Neural-network predictions for known or invented materials (not first-principles results).

formula; symmetry; method; result
AlZnSiN3; P2; ML-r2SCAN; elastic constant C12 131 GPa
Fe4SnGeRuAu; P4/mmm; ML-r2SCAN; interband imaginary permittivity ε″ at 3 eV 13.0
Pt4PSi3; Pm; ML-r2SCAN; bulk modulus 185 GPa
Ni5PtB12; Cmme; ML-r²SCAN+rVV10; density of states at the Fermi level 0.293 per eV per atom